Approximate values from a learned model (not first-principles results).

Within ML-HSE, amorphous Si88Y12 oxide (remark: a learned potential made the glass) is found to have a predicted E_g (with band tails) of 6.1 eV.
Within ML-r2SCAN+rVV10, K4Gd3HoS8 (Fm-3m) is found to have a hole effective mass of 1.1 m₀.
Within ML-r2SCAN+U, BaPb2Co3Ge3O12 (P63) is found to have a hole effective mass of 16 m₀.
The (010) surface plane of Y5Ti3C8 (Cm) was studied in ML-r²SCAN, where its surface energy per unit area equals 1.8 J/m².
Within ML-r²SCAN, amorphous La45Mo35Si20 oxide (remark: a learned potential made the glass) is found to have a predicted E_g (with band tails) of 3.3 eV.
the crystalline Pd3Ir–HfO2 interface was studied in ML-r²SCAN (remark: a learned potential made the glass), where its unrelaxed work of adhesion equals 1.3 J/m².
Within ML-r2SCAN+rVV10, BaYLiSe3 (P21/m) is found to have a B_0 of 45 GPa.
Within ML-r²SCAN, amorphous boron tantalum oxide (B0.77Ta0.23O1.73) (remark: a learned potential made the glass) is found to have a DC dielectric constant of 6.7.
Within ML-r2SCAN, quasi-harmonic to first order, CeSi (P4122) is found to have an average linear CTE at 300 K (r2SCAN) of 10 10⁻⁶/K.
Within ML-HSE, Ra8Mg3O12 (R-3m) is found to have a predicted energy gap of 2.6 eV.
R-3m B(01-12) on C2/c RbTa3Se8(010) was studied in ML-r2SCAN+rVV10 with HSE06 band edges, where its valence-band edge of B above that of RbTa3Se8 equals 0.4 eV.
Within ML-r²SCAN, the V(Si)^{0} defect in Sc6Cr2Ga6Si3Ge6 (P-3m1) (Si-rich chemical potentials) is found to have an energy of formation of 1.2 eV.
Vanadium incorporated on the Nb sublattice in Mg4Nb2O9 (P-3c1) was studied in ML-HSE (remark: further charges may be stable), where its (0/+1) level relative to the valence band maximum equals 0.8 eV.
Within ML-r2SCAN+U, SrAcFeTaO6 (P1) is found to have a predicted energy gap of 2.6 eV.
Within ML-r²SCAN, the (001) surface plane of YFePt6 (P4/mmm) is found to have a work function Φ of 4.4 eV.
rhombohedral InSe(0001) covered by Mo(110), fit 2 was studied in ML-r2SCAN+rVV10 with HSE06 band edges (remark: this method failed a lab check), where its n-type barrier height equals 0.6 eV.
The Li(Hg) defect in HgCd2Se2S (Cmc21) was studied in ML-HSE (remark: further charges may be stable), where its (−1/0) level relative to the valence band maximum equals 0.0 eV.
The (110) surface plane of Ir2MnGe (F-43m) was studied in ML-RPBE, where its RPBE-calculated adsorption energy E_ads for OH equals 0.1 eV.
amorphous Co-Mo-B (23 at.% Mo and 19 at.% B, balance Co) was studied in ML-r²SCAN (remark: a learned potential made the glass), where its formation energy E_f equals 0.1 eV/atom.
Within ML-r²SCAN, Mn in dilute solid solution in Ag (P63/mmc) is found to have a dissolution energy from the elemental solute of 0.2 eV.
Within ML-GGA-PBEsol, the (001) surface plane of CaHf4CN3 (I222) is found to have a surface energy per unit area of 1.3 J/m².
Within ML-HSE, Y3SbO7 (P42/m) is found to have a predicted energy gap of 4.7 eV.
Within ML-HSE, the (101) surface of Rb2SnBr6 (P4/mnc) (from the bulk band edges) is found to have an E_vac − E_VBM of 7.1 eV.
Within ML-r²SCAN, Sc5Ir2 (C2/c) is found to have a B_0 of 96 GPa.
a Mg contact on CdSe(0001) was studied in ML-r²SCAN, where its interfacial energy σ equals -1.3 J/m².
The (101) surface of Mg2CoIn (Cmcm) was studied in ML-r²SCAN, where its work function Φ equals 3.8 eV.
BTiF6 (I4/mcm) was studied in ML-r2SCAN+U and HSE06, where its static ε_r equals 4.8.
Within ML-r2SCAN+rVV10, amorphous SiB0.887 (2.311 g/cm3) (remark: a learned potential made the glass) is found to have a Young's modulus of 151 GPa.
HoNi2B2C (I4/mmm) was studied in ML-r²SCAN, where its bulk resistivity at room temperature equals 27 uOhm cm.
Within ML-r²SCAN, one selenium and one gold atom with their lattice sites swapped in Ac3Y12Au2Se3S4 (I-43m) (charge: 0) is found to have an E_f (close antisite pair) of 1.1 eV.
Within ML-r2SCAN with hybrid band edges, the Si–SiO0.44N1.04 interface (remark: a learned potential made the glass; this method failed a lab check) is found to have a conduction band discontinuity (Si1O0.44N1.04 minus Si) of 2.1 eV.
Within ML-r2SCAN+rVV10, a neutral S vacancy in Rb4S3 (P2/m) (S-rich) is found to have an energy of formation of 1.2 eV.